Estimated by a model fitted to DFT

P-6m2 TaN(10-10) on I4/mmm Ca4P2O(001) / ML-r2SCAN+rVV10 (remark: this method failed a lab check: work of separation) / work of separation 1.4 J/m²
tetragonal CrO2(100) on a cubic Nb3Pt(110) substrate / ML-r2SCAN+rVV10 / work of separation 4.4 J/m²
cubic LuMg(100) on a tetragonal ThOTe(001) substrate / ML-r2SCAN+rVV10 (remark: this method failed a lab check: work of separation) / work of separation 1.4 J/m²
rock-salt LiI(111) on a trigonal InSiTe3(0001) substrate / ML-r2SCAN+rVV10 / work of separation 0.3 J/m²
P63/mmc V2AlC(0001) on R-3m LaCuO2(01-12) / ML-r2SCAN+rVV10 (remark: this method failed a lab check: work of separation) / work of separation 2.7 J/m²
tetragonal NbP(001) on a hexagonal Sr(10-11) substrate / ML-r2SCAN+rVV10 / work of separation 1.9 J/m²
delafossite PtCoO2(11-20) on a B2 TiRe(100) substrate / ML-r2SCAN+rVV10 / work of separation 4.2 J/m²
Imm2 SrSi6N8(010) on P43212 SiO2(001) / ML-r2SCAN+rVV10 / work of separation 2.9 J/m²
β′-TaRu(101) on an antifluorite Rh2P(110) substrate / ML-r2SCAN+rVV10 / work of separation 4.3 J/m²
TiN(001) coating on Ti-ended Ti5Si3(0001) (Mn5Si3 structure) / ML-r2SCAN+rVV10 (remark: this method has passed no lab check, and failed one on pairs that react) / work of separation 2.2 J/m²
monoclinic Ni3Sn4(100) on an antifluorite Ir2P(100) substrate / ML-r2SCAN+rVV10 / work of separation 3.9 J/m²
Fm-3m Fe3Al(110) on P63/mmc Hf(10-11) / ML-r2SCAN+rVV10 / work of separation 3.9 J/m²
hexagonal Nb2GaC(0001) on a trigonal PtSe2(0001) substrate / ML-r2SCAN+rVV10 / work of separation 2.4 J/m²
fcc Ag(100) on a trigonal TiTe2(0001) substrate / ML-r2SCAN+rVV10 / work of separation 1 J/m²
orthorhombic Y3Ge4(001) on a β-NaN3(11-20) substrate / ML-r2SCAN+rVV10 (remark: this method failed a lab check: work of separation) / work of separation 0.7 J/m²
monoclinic TiO(001) on a tetragonal Mo5Ge3(101) substrate / ML-r2SCAN+rVV10 / work of separation 2.7 J/m²
cubic LaMg2(111) on a tetragonal FePt(101) substrate / ML-r2SCAN+rVV10 / work of separation 3.1 J/m²
hexagonal Ti(10-10) on an orthorhombic Ta5B6(010) substrate / ML-r2SCAN+rVV10 / work of separation 6 J/m²
Pm-3m PrCd(110) on Pm-3m LaSn3(110) / ML-r2SCAN+rVV10 / work of separation 1.8 J/m²
Fm-3m TiC(100) on Pnnm RuAs2(101) / ML-r2SCAN+rVV10 (remark: this method failed a lab check: work of separation) / work of separation 2.7 J/m²
trigonal Ta2C(10-10) on an orthorhombic PdSe2(001) substrate / ML-r2SCAN+rVV10 (remark: this method failed a lab check: work of separation) / work of separation 3.3 J/m²
tetragonal Ti5Se4(110) on a tetragonal Ti2N(111) substrate / ML-r2SCAN+rVV10 / work of separation 2.1 J/m²
cubic KCl(110) on a proustite Ag3AsS3(11-20) substrate / ML-r2SCAN+rVV10 / work of separation 0.5 J/m²
Tl(0001) coating on Sr-ended SrVO3(001) (cubic perovskite structure) / ML-r2SCAN+rVV10 (remark: this method has passed no lab check, and failed one on pairs that react) / work of separation 0.6 J/m²